These calculated values have been blurred a little, so none is exact

{"compound": "alpha-tin monoxide", "space_group": "P4/nmm", "system": "pair made of a F substitutional on O and the O vacancy (F_O–V_O)", "method": "approximate DFT-HSE06", "binding energy of the complex (energy cost of separating the pair) for neutral defects [eV]": 0.51}
{"compound": "GaAs (gallium arsenide)", "system": "pair made of a Ga antisite on the As site and the As vacancy (Ga_As–V_As)", "method": "approximate DFT-HSE06", "remark": "Ga_As–v_As can rearrange into a lower defect; v_As can rearrange into a lower defect", "binding energy of the complex (energy cost of separating the pair) for Ga_As• + V_As• -> (Ga_As-V_As)•• [eV]": 0.84}
{"compound": "HfZrO4", "space_group": "Pc", "system": "Ta on Hf's site next to a vacancy of Hf, an ordered alloy", "method": "approximate DFT-HSE06", "remark": "Ta_Hf–v_Hf(-5) may not be converged; v_Hf can rearrange into a lower defect", "binding energy of the complex (energy cost of separating the pair) for Ta_Hf′ + V_Hf′′′′ -> (Ta_Hf-V_Hf)′′′′′ [eV]": 0.04}
{"compound": "CdTe (cadmium telluride)", "system": "pair made of a H interstitial defect and a H interstitial defect (Hᵢ–Hᵢ)", "method": "approximate DFT-HSE06", "binding energy of the complex (energy cost of separating the pair) for Hᵢ′ + Hᵢ• -> (Hᵢ-Hᵢ)× [eV]": 2.85}
{"compound": "monoclinic zirconia", "space_group": "P2₁/c", "system": "pair made of a Ge substitutional on Zr and a N substitutional on O (Ge_Zr–N_O)", "method": "approximate DFT-HSE06", "binding energy of the complex (energy cost of separating the pair) for Ge_Zr′′ + N_O′ -> (Ge_Zr-N_O)′′′ [eV]": -0.91}
{"compound": "GaN (gallium nitride)", "system": "pair made of an In substitutional on Ga and a Sc substitutional on Ga (In_Ga–Sc_Ga)", "method": "approximate DFT-HSE06", "binding energy of the complex (energy cost of separating the pair) for In_Ga× + Sc_Ga× -> (In_Ga-Sc_Ga)× [eV]": -0.13}
{"compound": "ZnO (zinc oxide)", "system": "pair made of a Cl substitutional on O and a N substitutional on O (Cl_O–N_O)", "method": "approximate DFT-HSE06", "binding energy of the complex (energy cost of separating the pair) for n-type limit, EF = Ec [eV]": 0.44}
{"compound": "Si (silicon)", "system": "pair made of N at a substitutional site and Sn at a substitutional site (N_Si–Sn_Si)", "method": "approximate DFT-HSE06", "binding energy of the complex (energy cost of separating the pair) for EF = Ev + Eg/2 [eV]": 0.46}